Learned estimates of DFT results for known or invented materials:

When Y2VO4(AsO4) in I-4m2 is calculated with ML-r2SCAN, the longitudinal piezoelectric d constant maximised over direction is 1.0 pC/N.
We ran ML-r2SCAN on Ba2AlTiSi2O9F in P1 and found that its longitudinal piezoelectric d constant maximised over direction is 3.2 pC/N.
When RuTeS in Pca21 is calculated with ML-r2SCAN+rVV10 and HSE06, the longitudinal piezoelectric d constant maximised over direction is 0.7 pC/N.
We ran ML-r2SCAN on MgBaSi2As4 in I-4 and found that its longitudinal piezoelectric d constant maximised over direction is 4.7 pC/N.
When MgNb2Ir2Zn3 in I-42d is calculated with ML-r2SCAN, the longitudinal piezoelectric d constant maximised over direction is 2.4 pC/N.
We ran ML-r2SCAN on K2ThF6 in P321 and found that its longitudinal piezoelectric d constant maximised over direction is 6.4 pC/N.
We ran ML-r2SCAN on CaSc2HfO6 in R3 and found that its longitudinal piezoelectric d constant maximised over direction is 3.4 pC/N.
We ran ML-r2SCAN on Mg4B6O13 in I-43m and found that its longitudinal piezoelectric d constant maximised over direction is 0.8 pC/N.
When Ag2ZnGeTe2Se2 in C2 is calculated with ML-r2SCAN+rVV10 and r2SCAN, the longitudinal piezoelectric d constant maximised over direction is 3.8 pC/N.
When HgMgS2 in I-42d is calculated with ML-r2SCAN+rVV10 and r2SCAN, the longitudinal piezoelectric d constant maximised over direction is 9.5 pC/N.
We ran ML-r2SCAN on Ta3Sb(PO4)6 in R3 and found that its longitudinal piezoelectric d constant maximised over direction is 8.9 pC/N.
We ran ML-r2SCAN on Cs2RbNa6Cu9P6 in P31m and found that its longitudinal piezoelectric d constant maximised over direction is 3.5 pC/N.
When SbV3O8 in Cm is calculated with ML-r2SCAN+U and HSE06, the longitudinal piezoelectric d constant maximised over direction is 8.3 pC/N.
When SnGeMoSe6 in C2 is calculated with ML-r2SCAN and HSE06, the longitudinal piezoelectric d constant maximised over direction is 3.9 pC/N.
When Zn2Al2Te5 in P21 is calculated with ML-r2SCAN, the longitudinal piezoelectric d constant maximised over direction is 1.5 pC/N.
We ran ML-r2SCAN and HSE06 on RhGaCr4S8 in P1 and found that its longitudinal piezoelectric d constant maximised over direction is 2.2 pC/N.